Properties predicted by machine learning for possibly hypothetical materials (not first-principles results).

SnSr5Te6 (space group No. 12)
functional: ML-r²SCAN+rVV10
remark: without LO-TO splitting
highest Γ-point phonon frequency: 140 cm^-1

Se0.51Te0.28Ge0.21 glass
functional: ML-r²SCAN+rVV10
remark: a learned potential made the glass
gravimetric density: 4.65 g/cc

Ca2SrO3 (space group No. 36)
functional: ML-r²SCAN+rVV10
estimated VBM–CBM gap: 3.54 eV

AuBa in contact with a-ZrO2
functional: ML-r2SCAN
remark: a learned potential made the glass
unrelaxed W_sep: 2.09 J/m2

(Gd,C)Ox-inserted amorphous SiO2/HfO2 (inserted cations: 75% Gd, 25% C)
functional: ML-r2SCAN
remark: a learned potential made the glass; this method failed a lab check; the HfO2 is largely crystalline
ΔVT: -0.446 V

Zn0.68Hf0.32O1.32 glass
functional: ML-r²SCAN+rVV10
remark: a learned potential made the glass
E: 106 GPa

interface of In0.4375Ga0.5625As0.625P0.375 with AlxGa1−xAs (x = 0.5) on a (001) GaAs substrate
functional: ML-HSE06 + SOC
remark: this method failed a lab check
valence band offset Ev(In0.4375Ga0.5625As0.625P0.375) − Ev(Al0.5Ga0.5As): 0.23 eV

NbRu(101) [P4/mmm] on top of yttrium fluoride (010) [Pnma]
functional: ML-r²SCAN+rVV10 with HSE06 band edges
remark: this method failed a lab check
n-type Schottky barrier height: 3.25 eV